Rough figures, taken from calculations and perturbed at random.

For the Al$_{Si}$-Vac$_{O}$ associate in sinoite (N$_2$OSi$_2$), the approximate r2SCAN charge-state transition level (+1/-1) referenced to the VBM is 1.51 eV.
Result for a cubic FeCo(110) contact on tetragonal Pb$_2$ZrTiO$_6$(100) [perovskite (110)] (remark: this method failed a lab check: a barrier's change between two metals on one substrate), approximate r2SCAN+rVV10 with HSE06 band edges level, p-type Schottky barrier height: about 2.35 eV.
The approximate r2SCAN result for the mean segregation energy ΔE$_{seg}$ per point defect of the C-doped Cu Σ17(410) grain boundary (tight substitutional site) is about -0.16 eV.
If you need the ΔSBH for electrons for Se in a void of the film (site 3, with 1 Ti and 6 Si as neighbours) at a contact of amorphous Ti0.50Si0.50 on Si, wide sample 2, approximate r2SCAN (VASP, relaxed) gives -0.12 eV.
Applied to silicon diffusing interstitially in rhombohedral FOY (#166, 4+ charge state) (remark: In r2SCAN a form with the displaced host atom further from the guest, or the host further rearranged, lies up to 0.3 eV below the lowest compact form; In r2SCAN the search met a form with two or more host atoms on other elements' sites, 2.6 eV under the path's top; The r2SCAN search in 96 sites also met a path whose top is at only about 1.6 eV; The lowest form's or the saddle's largest moves, in the smaller cell and then in HSE06, add up to over 0.8 Å, so HSE06's value is less sure), approximate r2SCAN gives the migration energy in the (0 0 1) plane as about 2.58 eV.
For P for Ge in the film (site 3, with 5 Ti and 2 Ge as neighbours) at a contact of amorphous Ti0.50(Si,Ge)0.50 on Si0.5Ge0.5, sample 3, the bulk-to-site segregation energy at the approximate HSE06 (Ansatz, unrelaxed, k points: 2) level of theory is about -1.6 eV.
[approximate HSE06 with spin–orbit coupling] The valence-band offset (InAs$_{0.375}$P$_{0.625}$ minus In$_{0.4375}$Al$_{0.5625}$As) for the interface of InAsP (62.5% P) with InAlAs (43.75% In) on a (001) InP substrate is -0.2 eV.
For migration of the Mo$_{Nb}$–Vac$_{Nb}$ pair in Nb, approximate r2SCAN gives the impurity-vacancy binding energy (positive for attraction) as about 0.16 eV.
Approximate HSE06 with spin–orbit coupling | the a-Ti$_{0.50}$(Si,Ge)0.50/Si$_{0.5}$Ge$_{0.5}$ interface with P replacing Ge at site 3 of the amorphous film (5 Ti and 2 Ge neighbours, sample 3) | bulk-to-site segregation energy | about -2.05 eV
At the approximate r2SCAN level, the highest solute-jump saddle-point energy E$_{sp}$ for migration of the Ta$_{Ti}$–Vac$_{Ti}$ pair in C54 Si$_2$Ti (#70) is 5.3 eV.
Approximate r2SCAN upper bound for the barrier height of long-range 3-D migration for copper diffusing interstitially in ordered zinc blende In$_{0.5}$Ga$_{0.5}$As (#115, 1+ charge state) (remark: The lowest form's or the saddle's largest moves, in the smaller cell and then in HSE06, add up to over 0.8 Å, so HSE06's value is less sure): 0.14 eV.
The approximate r2SCAN number for the upper bound for the barrier height of long-range 3-D migration of aluminum diffusing interstitially in zircon-type HfO$_4$Si (#141, 3+ charge state) is 2.6 eV.
Within approximate PBE0, the pairing energy (Ga$_{Hf}^{-1}$ + Y$_{Hf}^{-1}$ → (Ga$_{Hf}$-Y$_{Hf}$)$^{-2}$, > 0 is attractive) for Ga on Hf's site next to Y on Hf's site in HfZrO4 (Pc, an ordered alloy) comes to about 0.23 eV.
System: a (11-22) grain boundary in Ru with C in hole 1 and O in hole 3; functional: approximate r2SCAN (Ansatz, on a learned potential's structure, mesh ang: 32); mean segregation energy ΔE$_{seg}$ per point defect: about -0.6 eV.
For a system consisting of the a-Hf$_{0.8}$La$_{0.2}$O$_{1.9}$–Ge interface (remark: this method failed its lab check), the approximate r2SCAN with hybrid band edges, after melting in r2SCAN conduction-band offset ΔE$_c$ (barrier for electrons) is 2.78 eV.
